Machine-learning estimates, not calculations

monoclinic hafnia, pair made of a substitutional Be impurity at the Hf site and a substitutional Ta impurity at the Hf site (BeHf–TaHf); ML-hybrid DFT (HSE06); pair binding energy for Be<sub>Hf</sub>′′ + Ta<sub>Hf</sub><sup>×</sup> ⇌ (Be<sub>Hf</sub>–Ta<sub>Hf</sub>)′′ (energy released on pairing) 0.23 eV